# Values estimated by a neural network for materials that may not exist

crystal  symmetry  theory  intrinsic resistivity at 300 K [μΩ·cm]
Hf3RuAl3Ge2  P-62m  ML-r²SCAN  73
tetragonal HfMoIr6  P4/mmm, tetragonal  ML-GGA-PBEsol  11
hexagonal PtGe  P6_3/mmc, hexagonal  ML-PBEsol + spin-orbit coupling  16
cubic Mn3Au3O4  Im-3m, cubic  ML-r²SCAN  31